Estimates from a network trained on simulations for real and hypothetical materials

| crystal | symmetry | method | result |
|---|---|---|---|
| GaNiSm | Pnma, No. 62 | ML-r2SCAN | reflectance (650 nm) 54.6 % |
| Sr4MnZn6Ag5 | P4/mmm | ML-r2SCAN | universal anisotropy index 1.29 |